Ta$_3$La/a-ZrO$_2$ interface
functional: ML-r2SCAN
remark: a learned potential made the glass
unrelaxed work of separation: 2.95 J/m²

Mo(110) on CaCO3(10−14) (calcite structure)
functional: ML-r2SCAN+rVV10
remark: this method failed a lab check
work of separation: 0.86 J/m²

TiGe (Cmcm), (111) surface
functional: ML-r2SCAN
surface energy: 1.10 J/m2

Zr2GeO6 (I41/a)
functional: ML-HSE06
electronic permittivity: 4.37

cubic Fe(100) on a monoclinic AlGa$_3$N$_4$(010) [wurtzite (11-20)] substrate
functional: ML-r2SCAN+rVV10 with HSE06 band edges
remark: this method failed a lab check
electron barrier: 1.41 eV

B–Mg–O glass (35.4 at.% B, 5.8 at.% Mg and 58.8 at.% O)
functional: ML-r2SCAN
remark: a learned potential made the glass
formation energy: -2.73 eV/atom

monoclinic RhO(HVO$_3$)$_{13}$(LaF$_2$)$_{16}$(VO$_3$)$_2$(OH)·H$_2$O (Cm, No. 8)
functional: ML-r2SCAN+D4
estimated band gap: 1.32 eV

hexagonal CsZr$_2$N$_3$ (P6$_3$/mmc, No. 194)
functional: ML-HSE06
estimated band gap: 2.00 eV